Estimates, from a fitted model

Columns: ML-estimated formation energy [eV/atom]; ML-estimated characteristic Debye temperature [K]; ML-estimated heat conductivity [W m⁻¹ K⁻¹]; ML-estimated bulk modulus B [gigapascals]
Ir2SiZr is -0.99, 310, 9.0, 241
AsBi is -0.04, 170, 6.3, 44.3
Li14.778Co1.642Si4 is -0.24, 480, 2.83, 34.4
Te3S is -0.01, 160, 1.44, 19.2
AgAsCO is -0.16, 160, 1.81, 16.4
BaCuLa2O5 is -2.99, 360, 2.03, 110
AuS is -0.04, 140, 4.08, 34.7
DyAl3 is -0.45, 400, 47.6, 77
Ti0.98Al0.02 is -0.04, 410, 18.8, 105
AgAu3F17Rb3Ru is -1.86, 170, 0.85, 23.6
F2O3Si2 is -3.22, 410, 4.57, 28.8
As2Cl6Cu3I6 is -0.47, 140, 0.95, 15.9
Al2Li9P5 is -0.86, 550, 4.83, 44.9
InLi3N2 is -0.49, 580, 7.9, 89
Ca4Si3 is -0.55, 390, 2.03, 51
ZrGe is -0.92, 420, 16.2, 130
CdMnS4Si is -0.90, 280, 1.73, 49.1
GdS2 (space group P6/mmm) is -1.96, 310, 2.11, 84
Cr2Sn is 0.04, 340, 5.4, 112
Ni4SnY is -0.44, 330, 11.8, 141
I2O7 is -0.14, 270, 5.6, 28.2
Cd4TeO7 is -1.38, 340, 3.44, 142
Sn2Zn11 (space group Pm-3) is -0.02, 270, 52, 68
K3LiMo2O8 is -2.23, 280, 1.67, 28.6